Calculated results with some random noise added

The F-on-O substitution and substitutional N on the O site side by side in Hf0.5Zr0.5O2 in hafnia's polar orthorhombic form, with Hf and Zr in alternate (001) planes was studied in approximate HSE06, where its defect-pair binding energy for F_O(+1) + N_O(-1) → F_O–N_O(0) equals 0.54 eV.

Within approximate HSE06, Mn on Ga's site next to Si on Ga's site in wurtzite GaN is found to have a binding energy (positive if they attract) (Mn_Ga(+1) + Si_Ga(+1) → Mn_Ga–Si_Ga(+2)) of -0.36 eV.

Within approximate HSE06, a vacancy on the Zn sublattice and an empty Zn lattice site side by side in sphalerite ZnTe (remark: the host may rearrange around v_Zn–v_Zn(0); v_Zn–v_Zn can rearrange into a lower defect) is found to have a neutral complex dissociation energy of 1.07 eV.

Within approximate HSE06, one H atom in an interstitial position with Ti substituting for Mg as its nearest neighbour in rock-salt MgO is found to have a binding energy (positive if they attract) (Ti_Mg(+2) + H_i(+1) → Ti_Mg–H_i(+3)) of -0.97 eV.

O on Se's site next to P on Se's site in bulk 2H-WSe2 was studied in approximate HSE06, where its binding energy when E_F lies at the valence band's top equals 0.15 eV.

Within approximate HSE06, Sb at a site normally held by Si and Pt occupying one Si site side by side in diamond cubic Si (Fd-3m) is found to have a charge-neutral pair binding energy of 0.59 eV.

F on O's site next to N on O's site in monoclinic ZrO2 was studied in approximate HSE06, where its binding energy (Fermi level at the conduction band's bottom) equals 0.38 eV.

Within approximate HSE06, the nearest-neighbour pair of substitutional Sn on the Hf site and Sn at a site normally held by Hf in monoclinic HfO2 is found to have a binding energy (positive if they attract) (Sn_Hf(0) + Sn_Hf(0) → Sn_Hf–Sn_Hf(0)) of 0.17 eV.

Within approximate HSE06, F at an O site beside Al substituting for Si in zircon-type ZrSiO4 is found to have a fixed-charge binding energy (q = 0) of 0.7 eV.

Within approximate HSE06, the F_O substitutional defect immediately neighbouring the V_Si defect in α-quartz SiO2 (remark: F_O–v_Si(-3) may not be converged; the host may rearrange around v_Si(-2)) is found to have a binding energy (positive if they attract) (F_O(-1) + v_Si(-2) → F_O–v_Si(-3)) of 5.87 eV.

Within approximate HSE06, Ga occupying one Zn site as a nearest neighbour of the V_Zn defect in wurtzite ZnO (P63mc) is found to have a complex binding energy, Ga_Zn(+1) + v_Zn(0) → Ga_Zn–v_Zn(+1) of 0.63 eV.

The oxygen vacancy paired with interstitial hydrogen in rutile TiO2 was studied in approximate HSE06 (remark: sensitive to the host's soft mode; the atom fills the vacancy), where its binding energy for all-neutral constituents equals 0.74 eV.